Values estimated by a neural network for real and hypothetical materials (not first-principles results)

[ML-HSE06 with spin–orbit coupling] In0.0625Ga0.9375As0.625P0.375/In0.6875Al0.3125P interface on Ge(110) (remark: this method failed a lab check): valence band offset of In0.0625Ga0.9375As0.625P0.375 with respect to In0.6875Al0.3125P = 0.38 eV
[ML-r2SCAN] Pd3Fe9In5Ti4Hf [P4/mmm, tetragonal]: predicted bandgap = 0.00 eV
[ML-r2SCAN+rVV10] SbSeCl [Pnma], (102) surface: surface energy = 0.24 J/m2
[ML-r2SCAN] TaRb3S4 [P-43m, cubic], (1 0 0) surface: surface energy = 0.21 J/m2
[ML-r2SCAN] 55.1SiO2–19.8La2O3–25.1MgO glass (mol%) (remark: a learned potential made the glass): predicted E_g (with band tails) = 4.47 eV
[ML-r2SCAN] CuPaSi [P63/mmc, hexagonal]: enthalpy of formation = -0.47 eV atom⁻¹
[ML-r2SCAN+rVV10] Ni3Si(111) deposited on La2SiO5(10-1) (remark: this method failed a lab check): separation work = 1.09 J/m2
[ML-r2SCAN] Sn2Ga2ZnMn3 [I4/mmm, tetragonal]: ħω_p = 4.28 eV